ML-r2SCAN predicts that RuAlPd in I4mm, tetragonal has a 700–1350 nm absorption cross section per volume of a sphere in water in the small-particle limit of 4.26 μm²/μm³.

ML-r2SCAN shifted to the HSE06 gap predicts that KSr2NpO5 in Immm has a birefringence in the long-wavelength limit of 0.081.